Neural-network predictions for materials that may not exist

When MoPtMgO6 [#102] is calculated with ML-HSE06 hybrid DFT, the predicted band gap is 1.68 eV.

When Y2O2S [Immm] is calculated with ML-r²SCAN, quasi-harmonic to first order, the mean linear thermal expansion at 300 K by r2SCAN is 7.2 10⁻⁶/K.

We ran ML-r²SCAN+rVV10 on GaMg4Sc [#11] and found that its formation energy is -0.14 eV/atom.

We ran ML-HSE06 hybrid DFT on O on P's site in SrGe2P2 [P42mc] (remark: further charges may be stable) and found that its transition level above valence band (+1/0) is 0.77 eV.

When Pd2NiSe4 [#12] is calculated with ML-r2SCAN meta-GGA, the plasma frequency is 3.59 eV.

When Hf0.88Ba0.12O1.88 glass is calculated with ML-r²SCAN with HSE06's shift (remark: a learned potential made the glass; this method failed a lab check), the predicted Tauc gap is 5.51 eV.

When Fe3Sc2Mg3 [Immm] is calculated with ML-r2SCAN meta-GGA, the plasma frequency is 3.05 eV.

When In2RhLa6C [#14] is calculated with ML-r2SCAN meta-GGA, the plasma frequency is 1.71 eV.

When MoSeI [#216] is calculated with ML-r2SCAN meta-GGA, the predicted band gap is 1.07 eV.

We ran ML-r²SCAN+rVV10 on MgK2Cl4 [#55] and found that its hole mass is 3.18 m_e.

We ran ML-r²SCAN+U on CsFeBV3O11 [#62] and found that its shear modulus is 30.1 GPa.

When Se0.48Te0.25Ge0.23As0.04 glass is calculated with an ML model of a learned potential, the density is 4.45 g/cm³.

We ran ML-r²SCAN+rVV10 on Pb0.55Bi0.24Te0.21O1.33 glass (remark: a learned potential made the glass) and found that its Young's modulus is 29.8 GPa.

When monolayer lead iodide/ruthenium dioxide (110) is calculated with ML-r²SCAN+rVV10 with HSE06 band edges (remark: this method failed a lab check), the electron barrier is 1.17 eV.

We ran ML-r2SCAN meta-GGA on Os4ThAs12 [#204] and found that its bulk modulus is 155 GPa.

We ran ML-r²SCAN+rVV10 on rock-salt magnesium oxide (100) covered by tetragonal titanium diantimonide (110) (remark: this method failed a lab check) and found that its work of separation is 0.40 J/m².

We ran ML-r2SCAN meta-GGA on GaZnLiS3 [#20] and found that its electronic permittivity by r2SCAN is 4.88.

We ran ML-HSE06 + spin-orbit coupling on GaAs0.75Sb0.25/Hg0.1875Cd0.8125S on InP(110) (remark: this method failed a lab check) and found that its electron barrier from the first layer into the second is -0.31 eV.

We ran ML-r²SCAN+U+rVV10 on FeSbO3 [#62] (at 300 kelvin) and found that its isotopically pure lattice thermal conductivity is 3.4 W/(m K).

We ran ML-r2SCAN meta-GGA on IrNiLaSr(102) [#38] and found that its surface energy is 0.81 J/m2.

When interstitial H in TeO3 [P21/c] (in the growth that favours it most) is calculated with ML-r²SCAN with HSE06 band edges (remark: further charges may be stable), the formation energy with Fermi level in mid gap is -0.54 eV.

When Ca(OH)2 [P-3m1] is calculated with ML-r²SCAN+rVV10, the hole mass is 2.23 m_e.

We ran ML-r²SCAN+rVV10 on Hf5Te8(001) [#12] and found that its work function is 3.97 eV.

When In6IrP2 [#189] is calculated with ML-r²SCAN+rVV10, the predicted band gap is 0.00 eV.